Surrogate-model predictions for possibly hypothetical materials (not first-principles results)

With ML-r2SCAN+rVV10, we obtain for chalcopyrite ZnSnSb$_{2}$ (T/K = 300) a lattice thermal conductivity along the c axis of 12.1 W m⁻¹ K⁻¹.
Calculations on Ba$_{2}$CaLa$_{3}$Sn$_{2}$As$_{6}$Pd$_{4}$ [#65] with ML-DFT (r2SCAN) yield a transverse elastic wave velocity v$_{t}$ of 2.16 km s⁻¹.
With ML-hybrid DFT (HSE06), we obtain for Cs$_{2}$MnIF$_{3}$ [#38] an estimated fundamental gap including spin–orbit effects of 4.58 eV.
With ML-DFT (r2SCAN), we obtain for ZnTi$_{2}$Ga$_{9}$ intermetallic [#123] a fraction of daylight transmitted by a 10-nm-thick film of 12.3 %.
Calculations on SrZnCo(PO4)2 [P-1] with ML-r2SCAN+U yield a largest local spin moment inside an integration sphere of 2.57 μ_B.
With ML-DFT (r2SCAN), we obtain for Ba$_{4}$Be$_{4}$Cu$_{6}$Ag$_{3}$ intermetallic [#25] a ΔE$_{f}$ with SOC of 0.00 eV atom⁻¹.
Calculations on Zr2Pt2Al [C2/c] with ML-DFT (r2SCAN) yield a reflection dip wavelength λ$_{dip}$ of 409 nm.
Calculations on antimony replacing tin (Sb$_\text{Sn}$) in Zn$_{2}$SnSiAs$_{4}$ [#82] with ML-DD-RSH-CAM (remark: further charges may be stable) yield a (0/+) thermodynamic transition level below the conduction band edge of 0.25 eV.